Estimates, from a fitted model

Columns: ML-estimated index of refraction; ML-estimated bulk modulus B [gigapascals]; ML-estimated thermal conductivity [W/mK]
Pb0.1Ta0.5Ru0.9Co0.5O3 = 2.77, 200, 3.0
orthorhombic KAlH2CS5 (Imma) = 1.90, 14.0, 1.3
K6Mg2C4SeO16 = 1.55, 47.1, 1.5
Al3NdO6 = 1.85, 168, 4.5
Zn0.9566Hg0.0503Te0.945Sb0.049 = 2.90, 47.7, 3.0
RbHSeOF4 = 1.45, 14.7, 0.73
Rb12Al2CdSiSb8 = 2.82, 17.6, 0.57
tetragonal ErZn2FeAs2O2 (P4mm) = 3.65, 84, 2.5
F2 = 1.41, 4.01, 2.3
Cs3Li2MnSO9 = 1.75, 28.3, 1.3
Pb0.552Cd0.0328Cu0.2402Sr0.175F2 = 1.66, 62, 0.9
Sr2La2CoTe2O12 = 1.98, 126, 1.9
RbPdCl3 = 1.94, 19.1, 1.2
Sr3Ge3Ga2O12 = 1.80, 124, 3.8
SrIrTeO6 = 2.03, 96, 4.5
AgAlH2CO5 = 1.69, 58, 1.5